Surrogate-model predictions

germanium, As atom occupying a Ge site next to an extra, interstitial K atom by ML-estimated HSE06 (remark: shallow levels aren't counted) -> ε(+2/0) above the valence band maximum 0.56 eV
monoclinic ZrO2, one S atom in place of a host O atom in the first coordination shell of I at a site normally held by O by ML-estimated HSE06 -> fixed-charge binding energy (q = +5) 0.32 eV